compound & symmetry & method & ε$_2$^inter(2 eV) \\
\hline
rhombohedral SrCe$_2$Zn$_2$Ga$_2$ & No. 166 & ML-r2SCAN meta-GGA & 25.7 \\
orthorhombic Ti$_6$MnPt$_5$ & No. 71 & ML-r2SCAN meta-GGA & 23.6 \\
cubic TaSnZnAl & No. 216 & ML-r2SCAN meta-GGA & 23.8 \\
monoclinic La$_4$Y$_2$Ni$_3$Ag$_6$ & No. 12 & ML-r2SCAN meta-GGA & 15.2 \\
hexagonal TbRhSn & No. 189 & ML-r2SCAN meta-GGA & 17.1 \\
orthorhombic BaLa$_2$Si$_5$AgPd$_2$ & No. 69 & ML-r2SCAN meta-GGA & 15.4 \\
trigonal HfScSnGeAu$_4$ & No. 164 & ML-r2SCAN meta-GGA & 22.7 \\
tetragonal NbPt$_2$Au & No. 123 & ML-r2SCAN meta-GGA & 23.4 \\
tetragonal Y$_2$Pt$_4$HfSn$_3$ & No. 115 & ML-r2SCAN meta-GGA & 13.8 \\
monoclinic La$_5$Se$_7$ & No. 12 & ML-r²SCAN+rVV10 & 0.76 \\
Y2PSn & Amm2 & ML-r2SCAN meta-GGA & 10.9 \\
tetragonal TiMgAl$_2$ & No. 123 & ML-r2SCAN meta-GGA & 20.3 \\
BaMgIn2Ga2 & P-3m1 & ML-r2SCAN meta-GGA & 21.5 \\
LaPd2Co & P4/mmm & ML-r2SCAN meta-GGA & 20.2 \\
La2MgAu6In & R-3m & ML-r2SCAN meta-GGA & 13.5 \\
tetragonal La$_2$Cu$_5$As$_3$Pt$_6$Rh & No. 81 & ML-r2SCAN meta-GGA & 19.1 \\
monoclinic MgGa$_3$Cu$_6$Ni$_2$Ru & No. 14 & ML-r2SCAN meta-GGA & 18.5 \\
ScC9O & R-3m & ML-r2SCAN meta-GGA & 2.21 \\
orthorhombic Li$_4$Sr$_3$Bi$_4$ & No. 71 & ML-r²SCAN+rVV10 & 4.28 \\
orthorhombic Th$_3$V$_9$Ge$_2$ & No. 71 & ML-r2SCAN meta-GGA & 26.9 \\
tetragonal Sc$_2$CoRu$_8$ & No. 123 & ML-r2SCAN meta-GGA & 34.8 \\
tetragonal Ta$_4$MnCo$_3$ & No. 123 & ML-r2SCAN meta-GGA & 21.4 \\
hexagonal FeAg$_3$Ir$_8$F$_{24}$ & No. 187 & ML-r2SCAN meta-GGA & 0.76 \\
monoclinic Ca$_2$YCo$_2$SiPt$_4$ & No. 11 & ML-r2SCAN meta-GGA & 18.1 \\